Ba2AuTaO6 in P2_1/m, no. 11 | ML-r2SCAN shifted to the HSE06 gap | index of refraction at 589 nm 2.28